Estimated by a model fitted to DFT

estimated r2SCAN run on diamond, +2 state of Te_i finished: migration energy = 6.07 eV
surrogate r2SCAN run on YOF [R-3m], N interstitial with charge -1, rhombohedral finished: long-range migration barrier = 1.5 eV